Estimates from a network trained on simulations for real and hypothetical materials (not calculations).

- tetragonal NbPd3(112)/rhombohedral RbNdS2(10-14) Schottky contact: ML-r2SCAN+rVV10 with HSE06 band edges (remark: this method failed a lab check; 4f levels left out) n-SBH 0.6 eV
- Ni3Co [Cmcm], neutral vacant cobalt site (VCo), under cobalt-rich conditions: ML-r2SCAN defect formation energy 1.8 eV